These calculated values have been blurred a little, so none is exact

approximate HSE06 run on rhombohedral perovskite AlLaO3, Ca-vacancy pair (Ca_La–V_La) (remark: the host may rearrange around Ca_La–v_La(0)) finished: pairing energy (energy released on pairing) for neutral pair from neutral constituents = 1.33 eV
approximate HSE06 run on zircon-type HfO4Si, Si-Si pair (Si_Hf–Si_Hf) (remark: some electrons of Si_Hf–Si_Hf(-4) may be the host's own; Si_Hf–Si_Hf(-4) may not be converged) finished: pairing energy (energy released on pairing) for Si_Hf²⁻ + Si_Hf²⁻ → (Si_Hf–Si_Hf)⁴⁻ = 0.7 eV
approximate HSE06 run on 4H-CSi (P6_3mc), B-Sc pair (B_Si–Sc_Si) finished: pairing energy (energy released on pairing) for B_Si¹⁻ + Sc_Si¹⁻ → (B_Si–Sc_Si)²⁻ = -0.16 eV
approximate HSE06 run on low quartz (O2Si), B-H pair (B_Si–H_i) (remark: B_Si–H_i(-2) is lower with its parts further apart; the host may rearrange around B_Si–H_i(-2)) finished: pairing energy (energy released on pairing) for B_Si¹⁻ + H_i¹⁻ → (B_Si–H_i)²⁻ = -1.36 eV
approximate HSE06 run on antiferrodistortive O3SrTi, Na-H pair (Na_Sr–H_i) (remark: sensitive to the host's soft mode; the perfect host can distort, which the reference lacks) finished: pairing energy (energy released on pairing) for EF at midgap = -0.08 eV
approximate HSE06 run on zinc-blende GaP (F-43m), O on P's site next to S on P's site finished: pairing energy (energy released on pairing) for O_P¹⁺ + S_P¹⁺ → (O_P–S_P)²⁺ = -0.11 eV
approximate HSE06 run on HfZrO4 (Pc), Al on Hf's site next to a vacancy of O, an ordered alloy finished: pairing energy (energy released on pairing) for Al_Hf¹⁻ + V_O¹⁺ → (Al_Hf–V_O)⁰ = 1.1 eV
approximate HSE06 run on 2H-MoS2 (P6_3/mmc), F-O pair (F_S–O_S) finished: pairing energy (energy released on pairing) for neutral pair from neutral constituents = -0.35 eV
approximate HSE06 run on zinc-blende AsGa (F-43m), In-N pair (In_Ga–N_As) finished: pairing energy (energy released on pairing) for neutral pair from neutral constituents = 0.36 eV
approximate HSE06 run on bixbyite In2O3, Hf-Sn pair (Hf_In–Sn_In) finished: pairing energy (energy released on pairing) for Hf_In¹⁺ + Sn_In¹⁺ → (Hf_In–Sn_In)²⁺ = -0.18 eV
approximate HSE06 run on MgO (Fm-3m), Na on Mg's site next to a vacancy of Mg finished: pairing energy (energy released on pairing) for Na_Mg¹⁻ + V_Mg²⁻ → (Na_Mg–V_Mg)³⁻ = -0.9 eV
approximate HSE06 run on monoclinic Ga2O3, Li-N pair (Li_Ga–N_O) finished: pairing energy (energy released on pairing) for Li_Ga⁰ + N_O¹⁺ → (Li_Ga–N_O)¹⁺ = 2.81 eV
approximate HSE06 run on CuAu-I ordered As2GaIn (P-4m2), Zn-vacancy pair (Zn_Ga–V_In), ordered alloy phase (remark: Zn_Ga–v_In(0) can rearrange into a lower defect; the host may rearrange around Zn_Ga–v_In(0); v_In can rearrange into a lower defect) finished: pairing energy (energy released on pairing) for neutral pair from neutral constituents = 1.25 eV
approximate HSE06 run on wurtzite GaN, Zn-F pair (Zn_Ga–F_i) (remark: Zn_Ga–F_i(+1) can rearrange into a lower defect; Zn_Ga–F_i can rearrange into a lower defect; F_i can rearrange into a lower defect) finished: pairing energy (energy released on pairing) for EF at the VBM = 0.56 eV
approximate HSE06 run on HfO2 (Pca21), Zr on Hf's site next to interstitial H finished: pairing energy (energy released on pairing) for Zr_Hf⁰ + H_i¹⁺ → (Zr_Hf–H_i)¹⁺ = 0 eV
approximate HSE06 run on rutile O2Ti (P4_2/mnm), vacancy-H pair (V_O–H_i) (remark: sensitive to the host's soft mode; v_O–H_i(+3) may not be converged) finished: pairing energy (energy released on pairing) for V_O²⁺ + H_i¹⁺ → (V_O–H_i)³⁺ = -0.33 eV
approximate HSE06 run on diamond cubic Si (Fd-3m), Ga-C pair (Ga_Si–C_i) (remark: the host may rearrange around Ga_Si–C_i(+1)) finished: pairing energy (energy released on pairing) for Ga_Si¹⁻ + C_i¹⁺ + h⁺ → (Ga_Si–C_i)¹⁺ = 1.44 eV
approximate HSE06 run on A-type La2O3, Zr-O pair (Zr_La–O_i) finished: pairing energy (energy released on pairing) for Zr_La¹⁺ + O_i⁰ → (Zr_La–O_i)¹⁺ = 0.55 eV
approximate HSE06 run on monoclinic O2Zr (P2_1/c), Al-Cl pair (Al_Zr–Cl_O) finished: pairing energy (energy released on pairing) for Al_Zr¹⁻ + Cl_O⁰ → (Al_Zr–Cl_O)¹⁻ = 1.14 eV
approximate HSE06 run on beta-N4Si3 (P6_3/m), O-Si pair (O_N–Si_N) (remark: the host may rearrange around O_N(0)) finished: pairing energy (energy released on pairing) for O_N⁰ + Si_N¹⁻ → (O_N–Si_N)¹⁻ = 0.96 eV
approximate HSE06 run on wurtzite OZn, N-H pair (N_O–H_i) finished: pairing energy (energy released on pairing) for N_O¹⁻ + H_i¹⁺ → (N_O–H_i)⁰ = 2.06 eV
approximate HSE06 run on sapphire (Al2O3), La-La pair (La_Al–La_Al) finished: pairing energy (energy released on pairing) for EF at the CBM = 0.02 eV
approximate HSE06 run on sinoite (N2OSi2), vacancy-H pair (V_Si–H_i) (remark: v_Si–H_i(-3) may not be converged; v_Si(-4) may not be converged; v_Si can rearrange into a lower defect) finished: pairing energy (energy released on pairing) for EF at the CBM = -0.23 eV
approximate HSE06 run on zinc-blende SeZn (F-43m), zinc divacancy (V_Zn–V_Zn) (remark: v_Zn–v_Zn can rearrange into a lower defect) finished: pairing energy (energy released on pairing) for V_Zn²⁻ + V_Zn¹⁻ → (V_Zn–V_Zn)³⁻ = -0.32 eV